Values estimated by a neural network for materials that may not exist (not calculations)

We ran ML-r2SCAN on the (112) surface plane of Hf4Nb4Bi2O13 (P42/mmc, tetragonal) and found that its E_vac − E_F is 3.6 eV.

When the (010) surface plane of PtNa2Pb3Mg3Ga3Se12 (I222, orthorhombic) is calculated with ML-r2SCAN, the valence band maximum below the vacuum level is 5.4 eV.

When orthorhombic dicobalt silicide (001) deposited on cubic beryllium sulfide (110) is calculated with ML-r2SCAN+rVV10 with HSE06 band edges (remark: this method failed a lab check), the electron injection barrier is 1.8 eV.

When an AlxGa1−xAs (x = 0.625)/magnesium sulfide heterostructure, (001) orientation, at the in-plane lattice constant of GaAs is calculated with ML-HSE06+SOC (remark: this method failed a lab check), the VBO (first layer − the second layer) is 2.4 eV.

When amorphous Ge58Se42 is calculated with an ML model of a learned potential, the volumetric mass density is 4.7 g/cm^3.

We ran ML-HSE06+SOC on Al0.125Ga0.875Sb/AlAs0.25P0.3125Sb0.4375 on InP(001) (remark: this method failed a lab check) and found that its CBO (second layer − the first layer) is -0.3 eV.

We ran ML-r2SCAN on largely disordered Al3Ir on an amorphous alumina substrate (remark: a learned potential made the glass) and found that its work of separation W_sep without relaxation is 2.3 J/m2.

When the (11-20) surface of LaAg7Al6O14 (R-3) is calculated with ML-r2SCAN, the valence band maximum below the vacuum level is 5.0 eV.

When AgNbO3 (Cmcm) is calculated with ML-HSE06 with spin-orbit coupling where it matters, over all directions, the conduction-band effective mass is 0.5 mₑ.

When a single rhodium impurity atom in Sn (Fd-3m, cubic) is calculated with ML-r2SCAN, the solution enthalpy referenced to the pure solute element is 0.6 eV.

When amorphous Sc43N21H36 (1.967 g/cm3) is calculated with ML-r2SCAN+rVV10 (remark: a learned potential made the glass), the Young modulus is 104 GPa.

When cubic calcium fluoride (110) on rhombohedral Ba3W2O9(01-12) is calculated with ML-r2SCAN+rVV10 (remark: this method failed a lab check), the work of separation W_sep is 0.7 J/m2.